## monoclinic HfTi5C3 [C2/m]
ML-r2SCAN results
imaginary part of the interband dielectric function at 1 eV: 21.0

## tetragonal La2HfPt2 [P4/mbm]
ML-r2SCAN results
imaginary part of the interband dielectric function at 1 eV: 37.0

## orthorhombic Ti3Zn2Ga [Cmmm]
ML-r2SCAN results
imaginary part of the interband dielectric function at 1 eV: 24.3

## tetragonal Hf6CuGa2 [P42/mnm]
ML-r2SCAN results
imaginary part of the interband dielectric function at 1 eV: 35.0